Surrogate-model predictions for materials that may not exist:

With ML-r²SCAN, we obtain for Sr3Te2S [P-3m1] an isotropic average of the lattice thermal conductivity tensor at 300 K without isotopic disorder (phonon Boltzmann equation, r2SCAN meta-GGA) of 4 W/m-K.
With ML-HSE06 with spin–orbit coupling, we obtain for Al0.9375Ga0.0625P/ZnSe on InP(110) (remark: this method failed a lab check) a CBO (ZnSe relative to Al0.9375Ga0.0625P) of -0.1 eV.